Machine-learning estimates, not calculations

Q: What does ML-predicted r²SCAN+rVV10 give for a trigonal SrZn2P2 (0001)/β-YSF (0001) junction?
A: The work of separation (WoS) is 0.81 J m-2.

Q: What does ML-predicted r²SCAN+rVV10 give for a cubic C (110)/cubic Lu2Ti2O7 (110) junction?
A: The work of separation (WoS) is 1.44 J m-2.

Task: estimate the ML-predicted r²SCAN+rVV10 result for a tetragonal NbPd3 (001)/rhombohedral NaNO3 (11-20) junction (remark: this method failed a lab check: work of separation).
Answer: work of separation (WoS) 1.2 J m-2

Q: What does ML-predicted r²SCAN+rVV10 give for P42/mmc PtS(110) on Fm-3m SrSe(100)?
A: The work of separation (WoS) is 0.72 J m-2.

Task: estimate the ML-predicted r²SCAN+rVV10 result for F-43m NiMnSb(111) on I4/mcm CuAl2(110).
Answer: work of separation (WoS) 2.67 J m-2

Task: estimate the ML-predicted r²SCAN+rVV10 result for a hexagonal AlN (10-10)/orthorhombic KO (111) junction.
Answer: work of separation (WoS) 0.67 J m-2

Q: What does ML-predicted r²SCAN+rVV10 give for a monoclinic ZrTe3 (001)/cubic Fe (110) junction?
A: The work of separation (WoS) is 1.53 J m-2.

Q: What does ML-predicted r²SCAN+rVV10 give for an orthorhombic CrB (010)/orthorhombic CaCl2 (100) junction (remark: this method failed a lab check: work of separation)?
A: The work of separation (WoS) is 0.7 J m-2.

Q: What does ML-predicted r²SCAN+rVV10 give for a cubic ScS (100)/bcc V (100) junction?
A: The work of separation (WoS) is 2.16 J m-2.

Task: estimate the ML-predicted r²SCAN+rVV10 result for a hexagonal Ta2GaC (0001)/trigonal HfTe2 (0001) junction.
Answer: work of separation (WoS) 1.45 J m-2

Q: What does ML-predicted r²SCAN+rVV10 give for Fm-3m Co2FeAl(110) on P63/mmc V2AlC(0001)?
A: The work of separation (WoS) is 5.32 J m-2.

Task: estimate the ML-predicted r²SCAN+rVV10 result for a monoclinic Sr2B2O5 (001)/cubic ZnS (110) junction.
Answer: work of separation (WoS) 1.1 J m-2

Q: What does ML-predicted r²SCAN+rVV10 give for a bcc Nb (110)/wurtz-stannite Cu2HgSiS4 (110) junction (remark: this method failed a lab check: work of separation)?
A: The work of separation (WoS) is 2.32 J m-2.

Q: What does ML-predicted r²SCAN+rVV10 give for a cubic Ti2C (100)/tetragonal NbPd3 (001) junction?
A: The work of separation (WoS) is 3.95 J m-2.

Task: estimate the ML-predicted r²SCAN+rVV10 result for a TiO2 (101) [I41/amd]/monoclinic Sc2Si2O7 (110) junction.
Answer: work of separation (WoS) 1.19 J m-2

Q: What does ML-predicted r²SCAN+rVV10 give for a hexagonal Ti2AlC (0001)/orthorhombic Ti6Ge5 (010) junction?
A: The work of separation (WoS) is 4.04 J m-2.